| crystal | space group | method | volumetric mass density [g cm⁻³] |
|---|---|---|---|
| CuMg6 | #63 | ML-r2SCAN | 2.42 |